A fitted model's guesses for materials that may not exist (not simulated directly):

ML-r2SCAN+rVV10 run on OSn₃Zn₃ (Fd3̄m, cubic) finished: bulk elastic modulus = 68 GPa
ML-r2SCAN meta-GGA run on La4Mg3Ag (P4/mmm) finished: bulk elastic modulus = 37.3 GPa